Approximate values from a learned model (not calculations).

[an ML model of the study of a defect (r2SCAN, against HSE06's band edges)] Sr2HfO4 in #138, point defect N_O (remark: further charges may be stable): E_form (mid-gap Fermi level, growth conditions favoring the defect) = 1.27 eV
[an ML model of the study of a defect (r2SCAN, against HSE06's band edges)] GaAs in F-43m, Ag on Ga's site (remark: further charges may be stable): E_form (mid-gap Fermi level, growth conditions favoring the defect) = 1.22 eV
[an ML model of the study of a defect (r2SCAN+rVV10, against HSE06's band edges)] Ge2SeO in Pmc21, As on Se's site (remark: further charges may be stable): E_form (mid-gap Fermi level, growth conditions favoring the defect) = 0.40 eV
[ML-r2SCAN with HSE06 band edges] Al2Se3 in #62, point defect N_Se, at the chemical potential limit most favorable to the defect (remark: further charges may be stable): defect formation energy at mid-gap = 1.15 eV